Within ML-r²SCAN+rVV10, Y2O3-doped B2O3 glass (6 mol% Y2O3) (remark: a learned potential made the glass) is found to have an elastic modulus (E) of 40 GPa.
Within ML-r²SCAN+rVV10, Hf0.45Zr0.34Mg0.14Sr0.07O1.63N0.1 glass (remark: a learned potential made the glass) is found to have an elastic modulus (E) of 134 GPa.
Within ML-r²SCAN+rVV10, Al2O3-La2O3-SiO2 glass (molar ratio 64.8:25.7:9.5) (remark: a learned potential made the glass) is found to have an elastic modulus (E) of 108 GPa.
Ta0.9Y0.1O1.6N0.53 glass was studied in ML-r²SCAN+rVV10 (remark: a learned potential made the glass), where its elastic modulus (E) equals 119 GPa.
Co69P13Nb12C6 glass was studied in ML-DFT-r2SCAN (remark: a learned potential made the glass; the modulus is about 15% above a fully relaxed glass's), where its elastic modulus (E) equals 167 GPa.
Within ML-r²SCAN+rVV10, Se53B47 glass (remark: a learned potential made the glass) is found to have an elastic modulus (E) of 40 GPa.
SiO2-Y2O3-MgO glass (molar ratio 64.2:21.2:14.5) was studied in ML-r²SCAN+rVV10 (remark: a learned potential made the glass), where its elastic modulus (E) equals 92 GPa.
Al2O3-Nb2O5-HfO2 glass (molar ratio 63.8:26.7:9.5) was studied in ML-r²SCAN+rVV10 (remark: a learned potential made the glass), where its elastic modulus (E) equals 134 GPa.
amorphous Ga41Bi10As3Te46 was studied in ML-r²SCAN+rVV10 (remark: a learned potential made the glass), where its elastic modulus (E) equals 35 GPa.
amorphous In37Al34W29 oxide was studied in ML-r²SCAN+rVV10 (remark: a learned potential made the glass), where its elastic modulus (E) equals 84 GPa.
Se78Te22 glass was studied in ML-r²SCAN+rVV10 (remark: a learned potential made the glass), where its elastic modulus (E) equals 14 GPa.
Within ML-r²SCAN+rVV10, Se64Sb24S12 glass (remark: a learned potential made the glass) is found to have an elastic modulus (E) of 17 GPa.